Provenance: each value below was estimated by a machine-learned model emulating the named method, and none was calculated or measured. Some random noise has been added.

System: an extra Au atom between lattice sites directly beside the Sn_Si substitutional defect in SiGe, ordered as zinc blende (the real alloy is random); functional: surrogate HSE06; binding energy (cost of moving the two defects far apart, all species neutral): 0.40 eV.
Our surrogate r2SCAN estimate of the interfacial work of separation (both surfaces relaxed, impurity retained by the one that binds it more strongly) for the Os(0001)/wurtzite-type ZnO(10-10) interface with O at 0.75 monolayer coverage (remark: not checked against measurements) is 0.3 J/m2.
As for the Bi-on-Zn substitution next to Co on the Zn sublattice in ZnS (F-43m), the neutral complex binding energy with surrogate HSE06 comes out at 1.91 eV.
The neutral complex binding energy obtained with surrogate HSE06 for an extra O atom between lattice sites directly beside substitutional Zr on the In site in InGaZnO4 (P2/m) is about 1.5 eV.
Question: For Cr(110) deposited over 6.5 atoms of Cl per square nanometre on anti-CdI2-type Ta2C(0001) (remark: this method has passed no lab check, and failed one on pairs that react), what is the work of separation (relaxed, with the impurity staying on whichever surface gives the lower energy) in surrogate r2SCAN+rVV10? Answer: 0.8 J/m².
Entry for WN (WC type) on Si(110) with an extra Zr atom between lattice sites at the interface (remark: an idealized interface): surrogate r2SCAN interface segregation energy (referenced to the dopant inside the semiconductor, negative if the best interface site attracts it) = -3.4 eV.
Next is an interstitial Sc atom immediately neighbouring the Ta_i defect in zinc-blende GaAs, where surrogate HSE06 puts the neutral-state binding energy at about 0.8 eV.
Method: surrogate HSE06; property: association energy (energy released on pairing, with all species neutral); structure: P at a site normally held by C and Ni on the Si sublattice in adjacent positions in the 4H-SiC lattice; value: about 4.0 eV.
The entry for the Ba/Si(001) interface with C at a site normally held by Si (remark: an idealized interface) records the surrogate r2SCAN best-site segregation energy as -0.4 eV.
The surrogate r2SCAN+rVV10 functional places the relaxed work of separation for an overlayer of Mo(110) on TaN-ended ε-Fe2N-type Ta2N(10-11) with 12.7 atoms/nm² of Cl at the buried interface (remark: this method has passed no lab check, and failed one on pairs that react) at 2.43 J/m².
The short answer is that the surrogate HSE06 interstitial detachment energy (cost of moving the added interstitial far from the cluster, all species neutral) for interstitial Mn held at a vacant site bordered by one Al in substitutional positions in silicon is 2.7 eV.
